Estimates, from a fitted model

compound | ML-estimated cell parameter c [nm]
hexagonal MnAl₂Ru₆ (P6̄2m) | 0.4599
tetragonal Ba₅Ni₄O₂₁Yb₈ (I4/m) | 0.706
Nd3Fe3P7 (P63/m) | 0.640
tetragonal BMoP₂O₉ (P4/ncc) | 0.733
tetragonal SrSb₅Ir (P4/mmm) | 0.813
hexagonal HfHo₃Sb₅ (P6₃/mcm) | 0.619
tetragonal HfSb₂Fe (I4mm) | 0.790
rhombohedral FeB₂SnO₆ (R3̄) | 1.486
hexagonal AlCuRh₃S₇ (P6₃) | 1.069
rhombohedral WFe₆O₁₂ (R3̄) | 1.075
Cs2CuCl2.71Br1.29 (I4/mmm) | 1.673
hexagonal PtBi₄Zn₃Ba₄O₁₅ (P6₃mc) | 0.665
hexagonal La₁₆N₃Al₁₀ (P6̄2m) | 0.822
TmHfGe (P4/nmm) | 0.812
trigonal CuCdLaSb₂ (P3̄m1) | 0.739
tetragonal Sr₀.₅Ca₀.₅Ni₂Sb₂ (I4/mmm) | 1.216